Output of a DFT surrogate for known or invented materials:

1. rhombohedral Na3Ga2Ag3F12 [R3, rhombohedral]: ML-HSE06 estimated electronic band gap 3.99 eV
2. triclinic K4Bi3TaO12 [P-1, triclinic]: ML-HSE06 estimated electronic band gap 2.52 eV
3. monoclinic HfTeO5 [C2/c, monoclinic]: ML-HSE06 estimated electronic band gap 3.88 eV
4. pyrochlore Tb2Sn2O7: an ML model of an optimally tuned hybrid (remark: 4f levels left out) estimated electronic band gap 5.37 eV
5. K2Ag2SeI8Br2 [P21]: ML-HSE06 estimated electronic band gap 1.44 eV
6. Ba16ZrPb7S32 [P1]: ML-DD-r²SCANH with spin-orbit coupling estimated electronic band gap 2.43 eV
7. Ba2NiPtO6 [P-3m1]: ML-HSE06 estimated electronic band gap 2.76 eV
8. InGa2As3 [I-4m2]: ML-HSE06 estimated electronic band gap 0.88 eV
9. Li4Ga2Al [R-3m]: ML-HSE06 estimated electronic band gap 0.00 eV
10. Hf6Tl6Fe2Ru [P-31m]: ML-HSE06 estimated electronic band gap 0.00 eV
11. triclinic NiHg3O10 [P-1, triclinic]: ML-HSE06 estimated electronic band gap 1.73 eV
12. triclinic Sr3Co2RuO9 [P1, triclinic]: ML-HSE06 estimated electronic band gap 1.13 eV